All results below come from a machine-learned surrogate that estimates what the named method would give; none is a calculation or measurement. Some random noise has been added.

ML-estimated r2SCAN work of separation for the interface between CoAl(110) and tungsten carbide-type TaN(10-10) containing an amount of H equivalent to 0.43 ML (remark: not checked against measurements): 0.37 J/m2.
Based on ML-estimated r2SCAN+rVV10, the relaxed interfacial work of separation for CuAu(101) on SiC(11-20) (4H structure) with C at 0.44 monolayer coverage trapped beneath the film (remark: this method failed its lab check) is estimated at about 2.1 J/m².
In ML-estimated r2SCAN, the work of separation after relaxation associated with a layer of Ag(111) on a substrate of Ca-ended orthorhombic perovskite-type CaTiO3(010) with a sheet density of 1.1e15 F atoms per cm² sandwiched between them (remark: not checked against measurements) is 1.4 J/m².
Note that the ML-estimated r2SCAN+rVV10 relaxed film-substrate work of separation for N-ended ε-Fe2N-type Ta2N(-12-11) covered first with 3.9 F atoms per square nanometre and then with Ni(111) (remark: this method has passed no lab check, and failed one on pairs that react) is 1.8 J/m².
The value we adopt for the ML-estimated r2SCAN relaxed film-substrate work of separation of the Ni(001)/delafossite-type PtCoO2(01-12) boundary decorated with 5.8 Zr atoms per square nanometre (remark: not checked against measurements) is 2.95 J/m2.
The ML-estimated r2SCAN+rVV10 work of separation (relaxed separated slabs minus the joined interface, per unit area, with the impurity on its preferred side) for β-gallia-type Al2O3(100) coated with Sn(100), with S at a coverage of 2/3 ML at the boundary (remark: this method failed a lab check: a work of adhesion's change between two substrates) is 0.43 J/m².
For In(101) on rock salt-type SrO(001) with Ti at a coverage of 0.77 ML trapped beneath the film (remark: not checked against measurements), the work of separation (relaxed separated slabs minus the joined interface, per unit area, with the impurity on its preferred side) expected from ML-estimated r2SCAN is 1.4 J/m2.
Question: For Pt3Sn(111) bonded to PbO(001) (litharge structure) with 3.2e14 atoms/cm² of N in between (remark: this method failed a lab check: a work of adhesion's change between two substrates), what is the work of separation (relaxed, with the impurity staying on whichever surface gives the lower energy) in ML-estimated r2SCAN+rVV10? Answer: about 0.59 J/m².
In ML-estimated r2SCAN, the relaxed separation work (lower of the values for leaving the impurity on the film or on the substrate) associated with the Co(0001)/corundum-type In2O3(11-20) interface with 2.9e14 atoms/cm² of O (remark: not checked against measurements) is 1.49 J/m².
